Machine-learning estimates (not calculations).

According to ML-r2SCAN, ZnMgNa4O4 (space group C2/c, no. 15) has a formation energy of -1.76 eV per atom.